Machine-learning estimates, not calculations

Pm-3m HoTl(110)/Pmc21 AlGaN2(110) [wurtzite (10-10)] was studied in estimated r2SCAN+rVV10 (remark: this method failed a lab check: work of separation), where its work per unit area to separate the interface into two free surfaces equals 2.38 J/m².
Within estimated r2SCAN+rVV10, R-3c Zr3O(11-23)/Pnma SnSe(100) (remark: this method failed a lab check: work of separation) is found to have a work per unit area to separate the interface into two free surfaces of 2.24 J/m².
Fddd TiGe2(010)/F-43m ScNiBi(110) was studied in estimated r2SCAN+rVV10 (remark: this method failed a lab check: work of separation), where its work per unit area to separate the interface into two free surfaces equals 2.03 J/m².
Within estimated r2SCAN+rVV10, Fm-3m Co2MnSn(111)/I4/mcm Ta2Ni(110) is found to have a work per unit area to separate the interface into two free surfaces of 5.41 J/m².